Importantly, the ML-estimated fundamental gap of the strontium copper zirconium selenide Sr2Cu2ZrSe5 (C2/m, #12) is 1.11 eV.
ML-estimated energy gap [Gd1.97Eu0.03O2S] = 4.7 eV
At room temperature, La3VBaO8 has an ML-estimated energy gap of 3.3 eV.
K6TeV2O10 has an ML-estimated forbidden gap that is 3.02 electron volts.
By comparison, the ML-estimated band gap energy of Ga1.44Sb0.56Te0.015 is 0.41 electronvolts.
ML-estimated band gap E_g [the europium copper zinc oxide EuCu3Zn4O12] = 0.93 electronvolts
The ML-estimated band gap characteristic of Ba1.84Mg0.16ZnS3 is 2.96 eV.
Hint: SrGaB0.95K0.05O4 has an ML-estimated band-gap energy of 6.36 electron-volts.
entry: Si4C | ML-estimated band gap energy | 0.28 eV
The tabulated ML-estimated band gap of CdS0.02Se0.98 is 2.01 eV.
Meanwhile, the ML-estimated band gap of CuIn0.43Ga0.57S1.88Se0.12 is 2.0 eV.